NiCr3Ru4(BO3)8 (R-3) by ML-r²SCAN+U → bulk modulus B 219 GPa
F-43m GaP (100) deposited on I-42d CuInTe2 (110) by ML-r²SCAN+rVV10 with HSE06 band edges → barrier height for holes going from GaP to CuInTe2 -0.48 eV
Na9NS3 (Pm-3m) by ML-HSE06 hybrid DFT → estimated bandgap energy 1.71 eV
Ga5As3O3 (Pmm2) by ML-r2SCAN meta-GGA → ion-clamped dielectric constant 7.36
Ba3Ra3HfZrS10 (P-1) by ML-HSE06 hybrid DFT → estimated bandgap energy 2.23 eV
AgCu7P8N16 (I-4), Ti on Cu's site by ML-r²SCAN+rVV10 with HSE06 band edges (remark: further charges may be stable) → (+1/0) defect level above the top of the valence band 2.36 eV
Ti2SiB (P63/mmc) by ML-r2SCAN meta-GGA → formation energy per atom -0.70 eV per atom
bilayer AlO(OH) by ML-r²SCAN+rVV10 (remark: this method failed a lab check) → interlayer separation energy 0.931 J/m2
amorphous Se55Ti39W6 oxide by ML-r²SCAN+rVV10 (remark: a learned potential made the glass) → volumetric mass density 4.26 g/cc
Sr3LaSn6C2 (I-4m2) by ML-r2SCAN meta-GGA → estimated bandgap energy 0.00 eV
BAsO3Se (R3) by ML-r²SCAN, quasi-harmonic to first order → average linear CTE at 300 K (r2SCAN) 12.6 ×10⁻⁶ K⁻¹
PtGe on Ge(111) by ML-r²SCAN with HSE06 band edges (remark: this method failed a lab check) → n-type Schottky barrier height 0.72 eV
BiHg8Ni7Cu16(120) surface (C2/m) by ML-r2SCAN meta-GGA → WF 4.45 eV
Zr3Nb4O8 (P-3) by ML-r2SCAN meta-GGA → estimated bandgap energy 0.00 eV
PbLa4O7 (Pmn21) by ML-r2SCAN meta-GGA → formation energy per atom -3.25 eV per atom
Ca7Sn7TeO24 (Pm) by ML-r2SCAN meta-GGA → total (electronic + ionic) dielectric constant 16.2